Properties predicted by machine learning for known or invented materials

Compound	Functional	Grain boundary segregation free energy [eV]
lanthanum in nickel at 450 K	ML-DFT-r2SCAN	-2.20
technetium in copper at 800 K	ML-DFT-r2SCAN	-0.29
gold in iridium at 600 K	ML-DFT-r2SCAN	-0.70
technetium in tungsten at 600 K	ML-DFT-r2SCAN	-0.63
antimony in copper at 700 K	ML-DFT-r2SCAN	-0.72
arsenic in titanium at 650 K	ML-DFT-r2SCAN	-0.46
Sc in Al at 800 K	ML-DFT-r2SCAN	-0.36
lanthanum in tantalum at 700 K	ML-DFT-r2SCAN	-1.33
nitrogen in iridium at 850 K	ML-DFT-r2SCAN	-1.10
Fe in Cu at 800 K	ML-DFT-r2SCAN	-0.14
thallium in tantalum at 850 K	ML-DFT-r2SCAN	-0.51
bismuth in tungsten at 550 K	ML-DFT-r2SCAN	-2.33